However they are worded, all statements below give machine-learned estimates of the named method's results, not calculations or measurements. Some random noise has been added.

Note on an extra Pt atom between lattice sites where VRh meets Ge(001) (remark: an idealized interface): interfacial dopant segregation energy with ML-estimated r2SCAN is about -1.33 eV.
Entry for an interstitial S atom at the junction of BaGe6 and Si(110) (remark: an idealized interface): ML-estimated r2SCAN segregation energy per atom (most stable interface position minus a position inside the semiconductor) = -4.3 eV.
ML-estimated r2SCAN predicts the segregation energy (final minus initial energy as the dopant leaves the semiconductor interior for the best interface site) for B on a host lattice site at the boundary between Si(110) and a film of Mo2C (remark: an idealized interface) to be about -1.0 eV.
Our ML-estimated r2SCAN estimate of the bulk-to-interface transfer energy (dopant energy at the best interface site minus that in the semiconductor) for the Pt interstitial placed at the LaSe-on-Si(111) interface (remark: an idealized interface) is -1.59 eV.
Checked the ML-estimated r2SCAN segregation energy (final minus initial energy as the dopant leaves the semiconductor interior for the best interface site) for NiSi on Ge(110) with substitutional Al on the Ge site at the interface (remark: an idealized interface) and got -1.2 eV.
For the C-on-Ge substitution at the junction of In and Ge(110) (remark: an idealized interface), ML-estimated r2SCAN gives the interfacial dopant segregation energy as about -0.4 eV.
At the ML-estimated r2SCAN level, the solute segregation energy (energy with the dopant at its preferred interface site less that with it in the semiconductor) for an extra Fe atom between lattice sites where Y meets Si(110) (remark: an idealized interface) is -2.74 eV.
The ML-estimated r2SCAN number for the segregation energy (dopant energy at the best interface site minus that inside the semiconductor) of a single Te atom replacing Si at the interface of ZrCr2 on Si(001) (remark: an idealized interface) is about -1.6 eV.
Turning to interstitial Ru at an interface site in the Er5Si3/Si(001) stack (remark: an idealized interface), the ML-estimated r2SCAN segregation energy (dopant energy at the best interface site minus that inside the semiconductor) amounts to -2.74 eV.
Entry for Mg on the Ge sublattice at the Ge(110) face beneath a layer of ErSi (remark: an idealized interface): ML-estimated r2SCAN segregation energy (best interface site versus semiconductor bulk, negative values favour pile-up) = -1.1 eV.
This section concerns Ga substituting for Si where NiSi meets SiGe(110) (remark: an idealized interface), whose interface segregation energy in ML-estimated r2SCAN is 0.03 eV.
The ML-estimated r2SCAN result for the interface segregation energy of a single B atom replacing Si at the SiGe(001) face beneath a layer of CaSi (remark: an idealized interface) is 0.06 eV.
Method: ML-estimated r2SCAN; property: bulk-to-interface transfer energy (dopant energy at the best interface site minus that in the semiconductor); structure: B occupying one Ge site where Li meets Ge(110) (remark: an idealized interface); value: -1.36 eV.
The ML-estimated r2SCAN number for the best-site segregation energy of vanadium at an interstitial site located at the Si(001)/PtZn (relaxed from COD 1522602) boundary (remark: an idealized interface) is -1.3 eV.
